Learned estimates of DFT results for materials that may not exist (not first-principles results).

Co2BeAs2 [P1] by ML-r2SCAN -> shear elastic modulus 71 GPa
CdHgNiS₄Zn (102) surface [#121] by ML-r2SCAN+rVV10 -> surface energy γ 0.62 J m⁻²
Ni(111)/1L MoSi₂N₄ by ML-r2SCAN+rVV10 -> unrelaxed separation energy per unit area 0.52 J m⁻²
Fe₃H₈In₄O₁₆Tl [#2] by ML-r2SCAN -> estimated electronic band gap 1.51 eV